Estimates for ideal, clean interfaces

compound  method  work of separation per unit area [J m⁻²]
hexagonal Ru(0001)/tetragonal Mo5Si3(101)  estimated r2SCAN+rVV10  5.25
P6/mmm TaB2(10-11) on Pmmn Cu3Ge(001)  estimated r2SCAN+rVV10  2.44
P-3m1 Pr2O2Se(0001) on R-3m NaErS2(0001)  estimated r2SCAN+rVV10  0.55
cubic YPt3(100)/L21 Co2FeAl(110)  estimated r2SCAN+rVV10  4.08